La2Ir4AlP3 [R3] by ML-r2SCAN -> hyperbolic bandwidth 0.00 eV
K5TbMo4O16 [I41/a] by ML-r2SCAN shifted to the HSE06 gap -> n (E ∥ c, λ = 589 nm) 1.9